{"formula": "C22H24Zn2N10O12S2", "sg": "P-1", "xc": "ML-HSE", "predicted minimum vertical gap between the valence and conduction bands [eV]": 4.16}
{"formula": "Ti2MgAg6", "sg": "C2/m", "xc": "ML-r²SCAN", "ρ0 × λ [×10⁻¹⁶ Ω m²]": 22.6}
{"formula": "C24H36N2O6S2", "sg": "P-1", "case": "T = 300 K", "xc": "ML-r2SCAN+rVV10", "wavenumber below which vibrational modes carry 90% of the heat current [cm^-1]": 141}
{"formula": "Y3Mg3Pd2Al", "sg": "P-62m", "xc": "ML-r²SCAN", "elastic tensor component C11 [GPa]": 92}
{"formula": "Sr6Sn2Si", "sg": "P-62m", "xc": "ML-r²SCAN", "elastic tensor component C11 [GPa]": 54}
{"formula": "BeS2O6F2", "sg": "Fdd2", "xc": "ML-r2SCAN+rVV10", "Young modulus [GPa]": 28.8}
{"formula": "Nb6MgMo", "sg": "I4/mmm", "xc": "ML-r²SCAN", "Debye temperature θD [K]": 305}
{"formula": "ordered Sr2.5Ca2.5Pt4", "sg": "C2/m", "xc": "ML-r²SCAN", "unscreened plasma energy (minimum over polarisation directions) [eV]": 2.16}
{"formula": "KBiSe2", "sg": "R-3m", "case": "Ni on Se's site, in the growth that favours it most", "xc": "ML-r2SCAN+rVV10 with HSE06 band edges", "remark": "further charges may be stable", "formation energy (charge +1, Fermi level at VBM) [eV]": 1.16}
{"formula": "BaBeN", "sg": "C2/m", "xc": "ML-r2SCAN+rVV10", "solar absorptance αs (opaque) [%]": 71.1}
{"formula": "Rb2Y2O5", "sg": "Ima2", "xc": "ML-r2SCAN+rVV10", "atomisation energy per atom [eV/atom]": 5.34}
{"formula": "CsMgGaF6", "sg": "Imma", "xc": "ML-r2SCAN shifted to the HSE06 gap", "absorption threshold for vertical transitions at α = 10 μm⁻¹ [eV]": 9.29}